Surrogate-model predictions.

ML-r2SCAN+rVV10 predicts that CsCaSb in P4/nmm has an in-plane (ab) hole effective mass of 3.11 m_e.
ML-DFT-r2SCAN predicts that Li3Y3ZrS8 in R-3m has an in-plane (ab) hole effective mass of 1.26 m_e.
ML-r2SCAN+rVV10 predicts that Bi4O4IBr3 in P4mm has an in-plane (ab) hole effective mass of 0.67 m_e.
ML-DFT-r2SCAN predicts that KClF2 in R-3m has an in-plane (ab) hole effective mass of 4.4 m_e.
ML-DFT-r2SCAN gives α-GaF3 an in-plane (ab) hole effective mass of 7.2 m_e.
ML-r2SCAN+U+rVV10 gives CsCrVI6 in R3 an in-plane (ab) hole effective mass of 4.9 m_e.
ML-r2SCAN+rVV10 gives Rb2K2HgAs2 in R-3m an in-plane (ab) hole effective mass of 2.50 m_e.
ML-DFT-r2SCAN predicts that Rb3SrCa2F9 in P-3m1 has an in-plane (ab) hole effective mass of 8.8 m_e.
ML-DFT-r2SCAN predicts that BiSiSbO6 in P312 has an in-plane (ab) hole effective mass of 0.86 m_e.
ML-DFT-r2SCAN predicts that Zn2PdGeO6 in R3 has an in-plane (ab) hole effective mass of 3.6 m_e.
ML-r2SCAN+rVV10 gives Ca6La2Sn3Bi2Te11 in P-3m1 an in-plane (ab) hole effective mass of 0.38 m_e.
ML-r2SCAN+rVV10 predicts that BaSrNa2P2 in P-3m1 has an in-plane (ab) hole effective mass of 1.22 m_e.
ML-DFT-r2SCAN predicts that EuInTeO6 in P-31c has an in-plane (ab) hole effective mass of 5.2 m_e.
ML-DFT-r2SCAN gives NaAlSe2 in I4/mcm an in-plane (ab) hole effective mass of 0.85 m_e.
ML-r2SCAN+U predicts that Zn3SnAl8O16 in P-4m2 has an in-plane (ab) hole effective mass of 2.46 m_e.
ML-r2SCAN+rVV10 gives Cs4TeSe in P4/mmm an in-plane (ab) hole effective mass of 3.01 m_e.
ML-r2SCAN+rVV10 predicts that RbKAu4P2 in I-4m2 has an in-plane (ab) hole effective mass of 0.32 m_e.
ML-DFT-r2SCAN gives BaMnH9 in P6_3/mmc an in-plane (ab) hole effective mass of 5.5 m_e.
ML-DFT-r2SCAN predicts that BaOsTeO6 in P312 has an in-plane (ab) hole effective mass of 2.27 m_e.
ML-r2SCAN+rVV10 gives BeFe2Se4 in P4_2/mbc an in-plane (ab) hole effective mass of 0.83 m_e.
ML-r2SCAN+U predicts that Ba3Co3MnO8 in R-3m has an in-plane (ab) hole effective mass of 4.7 m_e.
ML-DFT-r2SCAN predicts that Li2BaSiS4 in I-42m has an in-plane (ab) hole effective mass of 0.94 m_e.
ML-DFT-r2SCAN predicts that CuF in I4_1/amd has an in-plane (ab) hole effective mass of 4.4 m_e.
ML-DFT-r2SCAN predicts that Cs3Ga2F9 in P6_3/mmc has an in-plane (ab) hole effective mass of 18.4 m_e.
ML-r2SCAN+U predicts that Na2ReF6 in P4_2/mnm has an in-plane (ab) hole effective mass of 16.8 m_e.
ML-DFT-r2SCAN predicts that TlSr2NbO6 in I4/m has an in-plane (ab) hole effective mass of 1.67 m_e.
ML-r2SCAN+U+rVV10 gives K3Na3MnCl8 in R-3m an in-plane (ab) hole effective mass of 7.8 m_e.
ML-r2SCAN+rVV10 gives KAgPb2Br6 in R3 an in-plane (ab) hole effective mass of 1.11 m_e.
ML-r2SCAN+rVV10 predicts that Tl3CdBr4 in I4/mmm has an in-plane (ab) hole effective mass of 0.53 m_e.
ML-r2SCAN+rVV10 gives VHS2 in R3m an in-plane (ab) hole effective mass of 1.25 m_e.
ML-DFT-r2SCAN predicts that Ag2ThAs2 in P-3m1 has an in-plane (ab) hole effective mass of 0.33 m_e.
ML-r2SCAN+rVV10 gives LiSn3SbSe5 in R3m an in-plane (ab) hole effective mass of 0.34 m_e.